compound  functional  shortest distance across the interface [Å]
tetragonal MgF2(100)/cubic CsBr(110)  ML-r2SCAN+rVV10  2.74
R-3m PdCoO2(01-15) on P4/nmm TmOI(001)  ML-r2SCAN+rVV10  2.89
body-centered tetragonal In(001)/orthorhombic GeSe(100)  ML-r2SCAN+rVV10  3.06
fcc Pt(100)/orthorhombic SiS2(010)  ML-r2SCAN+rVV10  2.22
F-43m InAs(110) on Pm-3m Ni3Si(110)  ML-r2SCAN+rVV10  2.30
hexagonal AuSn(10-11)/bcc Na(100)  ML-r2SCAN+rVV10  2.85
P4/mmm CoPt(101) on R-3m CdCl2(0001)  ML-r2SCAN+rVV10  2.93
Ccce AuSn4(010) on P63/mmc Na3P(0001)  ML-r2SCAN+rVV10  2.51
cementite-type Cr3C(011)/monoclinic Al2O3(100)  ML-r2SCAN+rVV10  2.08
hexagonal Zr(10-10)/perovskite NdGaO3(001), fit 2  ML-r2SCAN+rVV10  2.08
rhombohedral PdCoO2(01-12)/cubic BaF2(110), fit 2  ML-r2SCAN+rVV10  2.00
cubic LuMg(100)/zinc-blende ZnTe(110)  ML-r2SCAN+rVV10  2.78